Formula, Symmetry, System, Functional, Remark, Result
Si0.91Sc0.09O1.955 glass, -, -, an ML model of a learned potential, -, mass density 2.26 g/cm^3
orthorhombic Cu3Al(001)/cubic NbRuSb(110) interface, -, -, ML-r2SCAN+rVV10 with HSE06 band edges, this method failed a lab check, n-type barrier height 0.33 eV
C8Ca5CoRh, P4/m, -, ML-r2SCAN, -, shear modulus μ 36.4 GPa
amorphous SiO2/HfO2 with an oxide layer of 75% In and 25% Sc, -, -, ML-r2SCAN, a learned potential made the glass; this method failed a lab check; the HfO2 is largely crystalline, change in threshold voltage -0.135 V
Ge5S48Sb15Te32 glass, -, -, an ML model of a learned potential, -, mass density 4.27 g/cm^3
As12Ge34Se54 glass, -, -, ML-HSE06, a learned potential made the glass, estimated band gap Eg excluding band-tail states 1.98 eV
F6GeK2, P42/mnm, -, ML-r2SCAN, -, mh* 9.7 m_e
Bi0.47Ga0.26Ta0.19Pb0.08O1.65 glass, -, -, ML-r2SCAN+rVV10, a learned potential made the glass, formation energy -1.91 eV/atom
Se44Sn7Te49 glass, -, -, ML-r2SCAN+rVV10, a learned potential made the glass, mass density 5.21 g/cm^3
CaGe2Sr3, Ibam, "neutral v_Ca, Ca-rich", ML-r2SCAN, -, energy of formation 2.31 eV
SmMnGa2, Cmmm, (010) surface, ML-RPBE, -, E_ads(H) from RPBE -0.13 eV
W0.68In0.12Si0.1Ge0.1O2.62 glass, -, -, ML-r2SCAN+rVV10, a learned potential made the glass, formation energy -2.21 eV/atom
Mg3Pd, P63/mmc, "Pd migration by the vacancy mechanism, path: the easiest", ML-r2SCAN on a learned potential's paths, -, Em 1.54 eV
NaO6Rb, P21, -, ML-r2SCAN, -, ΔEf -0.66 eV/atom
Al0.76Mg0.18Ge0.06O1.44 glass, -, -, ML-r2SCAN+rVV10, a learned potential made the glass, Young's modulus 145 GPa
AlBiNi2O6, P4/nmm, (111) face, ML-r2SCAN, -, surface energy per unit area 1.17 J/m^2
Zn0.0625Cd0.9375S–In0.375Al0.625As heterointerface (substrate: InP(001)), -, -, ML-HSE06 with spin–orbit coupling, this method failed a lab check, valence band lineup (Zn0.0625Cd0.9375S measured from In0.375Al0.625As) -1.14 eV
In3RhTm2, Immm, -, ML-r2SCAN, -, ΔEf -0.67 eV/atom
non-crystalline Ni88Zr12, -, -, ML-r2SCAN, a learned potential made the glass, formation energy -0.09 eV/atom
MnSnTe4Tl2, I-42m, "neutral v_Sn, Sn-rich", ML-r2SCAN, -, energy of formation 2.10 eV
ZrSn(PO4)2, C2/m, (20-1) surface, ML-r2SCAN, -, ionisation energy 6.98 eV
CoGe3Sr, I4mm, (110) face, ML-r2SCAN, -, E_vac − EF 3.76 eV
MgZnS2, Pmc21, Al on Mg's site, ML-HSE06, further charges may be stable, (+/0) level relative to the valence band maximum 3.86 eV
B4Fe, Pnnm, -, ML-r2SCAN, -, direction-averaged coefficient of linear thermal expansion (CLTE) at 300 K 6.0 ppm/K